Estimates, from a fitted model

Columns: ML-estimated highest phonon frequency [cm⁻¹]; ML-estimated Debye temperature Θ_D [K]
OsCu₂ 262 365
K2HfCl6 330 179
P-3m1 Bi4BaTe7 135 154
Ba₂GeO₄ (P2₁/c, No. 14) 768 314
Rb₂La₂V₃O₁₀ 811 404
Ni2P3 450 483
Ni₂PHO₅ 2490 521
Rb₂Y₁₂CoC₂₃ 1498 416
P₂Ni₄O₉ (P-3c1, No. 165) 1066 585
BeCd2Se3 497 224
Fm-3m Pb2MgTe0.92V0.08O6 791 344
LiSb(SiO3)3 1131 570
Er₁.₈Dy₀.₂CuB₄O₁₀ 1334 573
Sm₂IrNiO₆ 648 367
Sr₂NiSeO₆ 780 390
KGdTaHO₅ 1605 351
Ho₂Ag₃KSm₆Te₁₄ 166 180
Ba₀.₃₉Sr₀.₆₁TiO₃ 659 476
Ag₃LuCl₆ 269 139
Ge₀.₉₇Ga₀.₀₃ 300 344
Pr₀.₉₅Eu₀.₀₅H₃O₃ 3651 360
Ga₂HgTe₄ 215 178
BAsO₃ 1249 337
PrSi₃ 382 397
SbCl 233 148
AsSiRh 410 408
Rb₂NaY₀.₉₉Cr₀.₀₁Cl₆ 287 210
Cs₂TbAgCl₆ 291 170
Ti₃NiC₂ 689 594
Gd₂NiSnO₆ 674 427
Rb₃Na₂Bi₂I₁₁ 155 115
Ca₂O 338 337